A fitted model's guesses for real and hypothetical materials (not simulated directly)

crystal; symmetry; method; result
LaPt5 on InAlAs2(001); -; ML-DFT (r2SCAN); interfacial energy σ 0.31 J/m^2
(100)-oriented FeMnGe₂ surface; Imm2, orthorhombic; ML-DFT (r2SCAN); vacuum work function 4.57 eV